Ca$_{6}$Ge$_{5}$O$_{16}$ in P4/mnc by ML-DFT (r2SCAN) → m$_{h}$* along c 3.5 m_0
HoNaS2 in P43212 by ML-DFT (r2SCAN) → m$_{h}$* along c 1.63 m_0
LiPdCrO$_{4}$ in Imma by ML-DFT (r2SCAN) → m$_{h}$* along c 6.1 m_0
LiGa(CN$_{2}$)$_{2}$ in Pbcn by ML-DFT (r2SCAN) → m$_{h}$* along c 2.16 m_0
Fr$_{2}$CoP$_{4}$O$_{12}$ in P2$_{1}$/c by ML-r²SCAN+U → m$_{h}$* along c 13.1 m_0
Ca$_{2}$MnTa$_{2}$O$_{8}$ in C2/c by ML-r²SCAN+U → m$_{h}$* along c 9.7 m_0
Na$_{2}$TbWO$_{4}$(PO$_{4}$) in Ibca by ML-DFT (r2SCAN) → m$_{h}$* along c 19.0 m_0
C$_{10}$H$_{7}$N$_{3}$ in P$\bar{1}$ by ML-DFT (r2SCAN) → m$_{h}$* along c 2.65 m_0